Machine-learning estimates, not calculations

Compound	Theory	Remark	Result
YB2(11-20) (P6/mmm)/NdPt2(110) (Fd-3m) stack	estimated r2SCAN+rVV10	-	ideal work of separation (W_sep) 3.42 J m-2
NbRh3(100) (Pm-3m)/K2S3(110) (Cmc2_1) stack	estimated r2SCAN+rVV10	this method failed a lab check: work of separation	ideal work of separation (W_sep) 1.85 J m-2
Sr3SnO(100) (Pm-3m)/Zn(0001) (P6_3/mmc) stack	estimated r2SCAN+rVV10	-	ideal work of separation (W_sep) 1.34 J m-2
NdCd(100) (Pm-3m)/Ni2Si(001) (Pnma) stack	estimated r2SCAN+rVV10	-	ideal work of separation (W_sep) 3.64 J m-2
ZrGe(001) (Pnma)/TiSi2(021) (Cmcm) stack	estimated r2SCAN+rVV10	-	ideal work of separation (W_sep) 2.26 J m-2
HoNiSb(110) (F-43m)/Gd3NbO7(100) (Cmcm) stack	estimated r2SCAN+rVV10	-	ideal work of separation (W_sep) 1.62 J m-2
Ca(111)/monazite-structured LaPO4(001)	estimated r2SCAN+rVV10	this method failed a lab check: a work of adhesion's change between two substrates	separation work 1.02 J m-2
Ni(100) (Fm-3m)/CdSnAs2(110) (I-42d) stack	estimated r2SCAN+rVV10	this method failed a lab check: work of separation	ideal work of separation (W_sep) 2.46 J m-2
FePt(001) (P4/mmm)/CaF2(111) (Fm-3m) stack	estimated r2SCAN+rVV10	this method failed a lab check: work of separation	ideal work of separation (W_sep) 0.69 J m-2
TiGe2(010) (Fddd)/ScNi2(111) (Fd-3m) stack	estimated r2SCAN+rVV10	-	ideal work of separation (W_sep) 3.52 J m-2
Tl(0001)/scheelite-structured PbWO4(101)	estimated r2SCAN+rVV10	this method failed a lab check: a work of adhesion's change between two substrates	separation work 0.45 J m-2
W(110) (Im-3m)/NaInSe2(10-14) (R-3m) stack	estimated r2SCAN+rVV10	this method failed a lab check: work of separation	ideal work of separation (W_sep) 1.88 J m-2
Th(100) (Fm-3m)/SrF2(111) (Fm-3m) stack	estimated r2SCAN+rVV10	this method failed a lab check: work of separation	ideal work of separation (W_sep) 0.68 J m-2
Y(0001)/lithium niobate-structured LiNbO3(11−20)	estimated r2SCAN+rVV10	this method failed a lab check: a work of adhesion's change between two substrates	separation work 2.51 J m-2
SrRuO3(010) (Pnma)/SrTl(110) (Pm-3m) stack	estimated r2SCAN+rVV10	-	ideal work of separation (W_sep) 2.2 J m-2
P-3m1 SiTe2(0001) on P-3m1 Sc2C(01-11)	estimated r2SCAN+rVV10	-	ideal work of separation (W_sep) 1.8 J m-2